Surrogate-model predictions for possibly hypothetical materials.

Q: What does ML-r²SCAN+rVV10 give for Pm-3m TmIn3(111) on Pna21 MgGeN2(010), fit 3 (remark: this method failed a lab check)?
A: The work of separation is 1.7 J/m2.

Q: What does ML-r²SCAN+rVV10 give for TiSe2(0001)/AlTi4N3(0001) (remark: this method failed a lab check)?
A: The work of separation is 2.6 J/m2.

Q: What does ML-r²SCAN+rVV10 give for Bi12GeO20(110)/HfSe2(0001) (remark: this method failed a lab check)?
A: The work of separation is 0.3 J/m2.

Q: What does ML-r²SCAN+rVV10 give for MoP2(010)/ThSe2(100) (remark: this method failed a lab check)?
A: The work of separation is 0.6 J/m2.

Q: What does ML-r²SCAN+rVV10 give for F-43m TaRuSb(110) on F-43m ZnSe(100) (remark: this method failed a lab check)?
A: The work of separation is 1.6 J/m2.

Task: estimate the ML-r²SCAN+rVV10 result for HfSi2(010)/rhombohedral BaTiO3(11-20) (remark: this method failed a lab check).
Answer: work of separation 2.0 J/m2

Task: estimate the ML-r²SCAN+rVV10 result for Cmc21 MoP2(010) on Ibam Ba2ZnAs2(010) (remark: this method failed a lab check).
Answer: work of separation 0.8 J/m2

Q: What does ML-r²SCAN+rVV10 give for P63/mmc AlTi4N3(0001) on Pnnm FeAs2(101) (remark: this method failed a lab check)?
A: The work of separation is 4.5 J/m2.

Task: estimate the ML-r²SCAN+rVV10 result for P4/mmm NbIr(101) on C2/m Ni3Sn4(20-1) (remark: this method failed a lab check).
Answer: work of separation 3.2 J/m2

Task: estimate the ML-r²SCAN+rVV10 result for ScAlN2(010) [wurtzite (10-10)]/P(010) (remark: this method failed a lab check).
Answer: work of separation 0.9 J/m2

Q: What does ML-r²SCAN+rVV10 give for YCuS2(101)/SrZrN2(10-14) (remark: this method failed a lab check)?
A: The work of separation is 0.9 J/m2.

Task: estimate the ML-r²SCAN+rVV10 result for Ti(10-11)/AlGa3N4(010) [wurtzite (11-20)] (remark: this method failed a lab check).
Answer: work of separation 3.9 J/m2

Task: estimate the ML-r²SCAN+rVV10 result for P63/mmc YSF(0001) on Fdd2 TiP2S6(110) (remark: this method failed a lab check).
Answer: work of separation 0.4 J/m2

Task: estimate the ML-r²SCAN+rVV10 result for Ag2O3(010)/HoS(100) (remark: this method failed a lab check).
Answer: work of separation 5.9 J/m2

Q: What does ML-r²SCAN+rVV10 give for Sr2Ru3O10(100)/Si(111), lattice match 2 (remark: this method failed a lab check)?
A: The work of separation is 3.0 J/m2.

Task: estimate the ML-r²SCAN+rVV10 result for CdZnTe2(100) [zincblende (110)]/RbErS2(10-14) (remark: this method failed a lab check).
Answer: work of separation 0.4 J/m2

Q: What does ML-r²SCAN+rVV10 give for Pr2O2Se(0001)/SnF4(001) (remark: this method failed a lab check)?
A: The work of separation is 0.5 J/m2.

Task: estimate the ML-r²SCAN+rVV10 result for BaPd(010)/RbSmO2(10-14) (remark: this method failed a lab check).
Answer: work of separation 0.5 J/m2

Q: What does ML-r²SCAN+rVV10 give for BaAg2(011)/cubic CdSe(110) (remark: this method failed a lab check)?
A: The work of separation is 1.1 J/m2.

Task: estimate the ML-r²SCAN+rVV10 result for Sr2TiO4(001)/BaS3(101) (remark: this method failed a lab check).
Answer: work of separation 0.5 J/m2

Q: What does ML-r²SCAN+rVV10 give for hexagonal CdS(10-10)/SrMg2N2(0001) (remark: this method failed a lab check)?
A: The work of separation is 0.9 J/m2.

Q: What does ML-r²SCAN+rVV10 give for Cmcm La3TaO7(110) on I-42d CuGaTe2(110) (remark: this method failed a lab check)?
A: The work of separation is 0.9 J/m2.

Q: What does ML-r²SCAN+rVV10 give for Bi2Te2S(0001)/Gd3NbO7(010) (remark: this method failed a lab check)?
A: The work of separation is 0.4 J/m2.

Task: estimate the ML-r²SCAN+rVV10 result for cubic SrZrO3(100)/TlBiS2(0001) (remark: this method failed a lab check).
Answer: work of separation 0.5 J/m2